1. Ba2BiAlTe5 [Cmc21]: ML-r2SCAN+rVV10 hole eff. mass (c direction) 0.9 m₀
2. Hg2S2 [P-62m]: ML-r2SCAN and r2SCAN+rVV10 ionic contribution to the dielectric constant 10
3. Ir8Ga3InSc2Mg2 [P4/mmm]: ML-r2SCAN average imaginary part of the interband relative permittivity (800–2500 nm) 22
4. Sr2Rh2P2N [Pm-3]: ML-r2SCAN root mean square (RMS) electron velocity on the Fermi surface 3.2 ×10⁵ m/s
5. Al2Zr5Sb [I4/mcm]: ML-r2SCAN total DOS at the Fermi energy calculated with SOC 0.9 per eV per atom
6. W4Hf5Sb [P4/ncc]: ML-r2SCAN electrical resistivity times electron MFP 14 ×10⁻¹⁶ Ω m²
7. Zn2TeO7Se [R-3]: ML-r2SCAN elastic stiffness C33 84 GPa
8. GeTeS [P-4]: ML-r2SCAN+rVV10 predicted direct band gap 1.3 eV